Estimates, from a fitted model

# ML-estimated enthalpy of formation [eV per atom]; ML-estimated volume per atom [Å³]; ML-estimated bulk modulus K [GPa]
Cs2YCu3Ag4F15, -2.2 15.39 46.7
Ba<sub>3</sub>Mo<sub>2</sub>N<sub>6</sub> (space group I4/mmm), -0.9 18.06 74
LiCaP, -1.2 19.46 51
CeH7Mg2, -0.44 9.72 55
F<sub>6</sub>K<sub>2</sub>Cu, -2.2 14.53 25.0
GdScSe<sub>3</sub> (space group Pnma), -2.0 24.2 68
Mn<sub>2</sub>Cl, -0.68 17.19 42.5
ScS<sub>5</sub>, -0.9 22.6 19.2